Neural-network predictions (not first-principles results)

crystal  space group  functional  remark  predicted direct band gap [eV]
Mg$_{3}$Ra$_{5}$Pd$_{4}$O$_{16}$  #3  ML-HSE  -  2.89
Cs$_{2}$NaAmBr$_{6}$  #225  ML-HSE  -  2.62
Cs$_{2}$RaThS$_{4}$  #10  ML-HSE  -  3.08
Ca$_{3}$CrSnBiO$_{9}$  #139  ML-HSE  -  1.60
BaUBr$_{6}$  #15  ML-HSE  -  3.13
KRb3Sc3As3Se3O23  C2221  ML-r²SCAN+rVV10  -  4.37
CaVS$_{4}$  #1  ML-HSE  -  1.76
NaIn3I6F2  Cmce  ML-r²SCAN  -  1.76
Cs3MnCl7  P4/mbm  ML-r²SCAN+U+rVV10  -  0.82
Y$_{2}$Zr$_{3}$N$_{6}$  #12  ML-r²SCAN  -  1.05
erbium niobate  #15  ML-r²SCAN  4f levels left out  4.31
RbPrCd$_{2}$O$_{4}$  #6  ML-HSE  4f levels left out  2.55
Sc$_{2}$AlRh$_{3}$O$_{9}$  #60  ML-GW (G0W0@r²SCAN)  -  2.79
C$_{36}$H$_{28}$N$_{2}$KO$_{2}$  #2  ML-HSE  -  1.80
CsSr$_{2}$Cl$_{5}$  #71  ML-HSE  -  6.18
C$_{2}$H$_{8}$Cl$_{3}$MnN  #14  ML-HSE  -  5.52
Cr2Ni6SeO15  R-3m  ML-r²SCAN+U  -  0.59
SrFeSbTeO8  Cc  ML-HSE  -  3.83
Sc2WO6  C2/c  ML-HSE  -  4.32
Ra$_{2}$CuO$_{2}$F  #166  ML-r²SCAN+U+rVV10  -  2.67
ZrNF  Pmmn  ML-HSE  -  3.02
LaGeO2Cl  C2/c  ML-HSE  -  4.23
SnTeO$_{4}$  #2  ML-HSE  -  3.68
Li3NbV2Ag6Se12  P1  ML-HSE  -  1.48